Neural-network predictions for real and hypothetical materials.

[ML-r²SCAN+U] CrNb2O6 (C2/c): mean electron effective mass = 2.71 electron masses
[ML-r²SCAN+rVV10] monolayer Sb2Te3 on PtTe: unrelaxed work of separation = 0.34 J/m²
[ML-r²SCAN+U] Ca4InV3O12 (I4/mmm): hole mass = 4.4 m_e
[ML-r2SCAN] ScFeO4 (C2/m): estimated band gap = 0.69 eV